Estimates, from a fitted model

Each compound, then its ML-estimated energy gap [eV]
Sr2Br2O (space group #72) 5.00
Tb0.1Er0.9CrO3 3.20
MoTe0.58O1.42 (space group #194) 1.20
CoBr1.99I0.01 3.77
Sn0.97S0.8Te1.2 0.77
Ag2Bi2Se3S 0.56
C0.85Ge0.15 3.77
Cs2BaSnSe4 (space group P3121) 2.54
RuAsSe 0.99
MgTi2V2O10 2.56
K3Nb2SbO11 3.51
Zn1.1SnCu1.45Ag0.4S4.1 1.46
Ca3Sb4Te9 0.63
P0.5Li1.5C2 2.57
MnIn2NiSe5 1.18
Sb2S5 1.91
Hg2GeS4 2.18
Zn0.1Ba0.9Ga2SiS6 3.72
Tl6TeI4 1.77
InO6Tl3 2.11
Mg3Sb1.13Bi0.87 0.22
KTl3S2 (space group C2/m) 1.46
WCo(BiO3)2 2.04
Rb0.03Na0.97SbGeO5 4.06
Tm0.2CrBi1.8I2O11 2.48
ZrSe0.3Te1.7Cl12 3.02
Ca2SrGa2P4 1.42
Rb2Lu2SnSe6 1.86
Ba2Ca4Mo3O13 1.32
KMgBr3 6.22
Sr0.96Ca0.04O0.6Se0.35S0.05 (space group Fm-3m) 3.74
Ca6Se5Te 3.75